Calculated results with some random noise added

{"compound": "HfO2", "space_group": "Pca21", "system": "Mg migration by the interstitial mechanism, polar orthorhombic, charge +2", "method": "approximate HSE", "migration barrier (along [0 0 1]) [eV]": 2.46}